Properties predicted by machine learning for possibly hypothetical materials (not first-principles results).

Formula; Symmetry; Functional; Highest thickness coupling coefficient k_t² [%]
LaGa3(BO3)4; R32; ML-r²SCAN+U and HSE06; 2.53
YYb3(BO3)4; R32; ML-r2SCAN; 1.42
ScCoCO; P63mc; ML-r2SCAN; 3.06
DyAl3(BO3)4; R32; ML-r2SCAN; 2.47
AlCoLa₃S₇; P6₃; ML-r²SCAN and HSE06; 16.68
Al₂MgCa₄C₃O₁₄; P1; ML-r2SCAN; 1.67
BaAlH5; Pna21; ML-r2SCAN; 5.49
PbVO₄H; Pc; ML-r2SCAN; 15.19
GaScCO; P6₃mc; ML-r2SCAN; 2.84
Rb4Zn3Fe20Sn3O38; I-42m; ML-r²SCAN+U and HSE06; 0.34
aluminium tetraoxycarbide; Cmc2₁; ML-r2SCAN; 1.78
Cd₂Ge₂AsP₃; C2; ML-r²SCAN+rVV10 and r²SCAN; 0.02